Surrogate-model predictions

Q: What does surrogate r²SCAN+rVV10 give for Ti2AlC(0001) grown on cubic GaN(110) (remark: this method failed a lab check: work of separation)?
A: The work of separation is 3.6 J/m².

Task: estimate the surrogate r²SCAN+rVV10 result for Mg(0001) grown on VB(010).
Answer: work of separation 2.7 J/m²

Task: estimate the surrogate r²SCAN+rVV10 result for Nb5Se4(100) grown on Co2FeAl(111).
Answer: work of separation 2.6 J/m²

Q: What does surrogate r²SCAN+rVV10 give for Cmcm Nb2B3(010) on Pnma SnS(100) (remark: this method failed a lab check: work of separation)?
A: The work of separation is 2.3 J/m².